Calculated results with some random noise added

Formula & System & Method & Transition level above valence band (-1/-2) [eV] \\
\hline
monoclinic hafnia & yttrium-on-hafnium substitution paired with a vacancy on the oxygen sublattice & approximate DFT-HSE06 & 5.5 \\